These calculated values have been blurred a little, so none is exact

approximate DFT-HSE06 gives N_O–S_O in m-HfO₂ (remark: N_O–S_O(+7) has rearranged away from the named sites; N_O–S_O(+7) may not be converged; N_O–S_O(+5) may not be converged; a level of N_O–S_O may be missing) a transition level (+7/+5) above E_v of 0.36 eV.
approximate DFT-HSE06 predicts that N_C–Fᵢ in 4H-SiC has a binding energy E_b for Fermi level in the middle of the gap (energy cost of separating the pair) of 0.97 eV.